Machine-learning estimates, not calculations

Task: estimate the surrogate HSE06 result for the nearest-neighbour pair of one Lu atom in place of a host Hf atom and Lu at a site normally held by Hf in ferroelectric orthorhombic HfO2.
Answer: binding energy (positive if they attract) (between neutral defects) 0.73 eV

Q: What does ML-HSE06 give for a complex of a K interstitial and a Na atom at an interstitial site in diamond?
A: The binding energy (positive if they attract) (K_i(+1) + Na_i(+1) + 2 e⁻ → K_i–Na_i(0)) is 0.62 eV.

Q: What does ML-HSE06 give for a complex of indium at a gallium site and a K_Ga substitution in wurtzite GaN?
A: The neutral-state association energy is 0.07 eV.

Q: What does surrogate HSE06 give for one Ag atom in place of a host Si atom adjacent to a single C interstitial in diamond cubic Si [Fd-3m] (remark: shallow levels aren't counted)?
A: The CBM-referenced depth of ε(0/-1) is 0.51 eV.

Q: What does ML-estimated HSE give for the vanadium interstitial next to strontium incorporated on the aluminum sublattice in wurtzite AlN (remark: shallow levels aren't counted)?
A: The E_c − ε(+2/+1) is 3.36 eV.

Q: What does ML-HSE06 give for substitutional Ti on the Al site and C on the O sublattice on neighbouring sites in theta-Al2O3 (remark: shallow levels aren't counted)?
A: The E(+3/+1) − E_VBM is 1.62 eV.

Q: What does ML-HSE06 give for Pd_i with charge +3 in YF3 (orthorhombic)?
A: The energy barrier for diffusion (excluding formation) is 2 eV.

Q: What does ML-predicted HSE06 give for interstitial arsenic diffusion in SiC [P63mc] (4H, charge +1)?
A: The energy barrier for diffusion (excluding formation) is 2 eV.